Surrogate-model predictions

We ran ML-estimated r2SCAN+rVV10 on cubic BaZrO3 (100) covered by monoclinic As2Se3 (010) and found that its work of separation is 0.5 J m-2.
When NbC (110) covered by Pb (001) is calculated with ML-estimated r2SCAN+rVV10 (remark: this method has passed no lab check, and failed one on pairs that react), the work of separation is 1.9 J m-2.
When cubic Ti2C (100) covered by hexagonal LaGa2 (10-12) is calculated with ML-estimated r2SCAN+rVV10, the work of separation is 2.5 J m-2.
When hexagonal Lu (0001) covered by orthorhombic V3B4 (110) is calculated with ML-estimated r2SCAN+rVV10, the work of separation is 3.9 J m-2.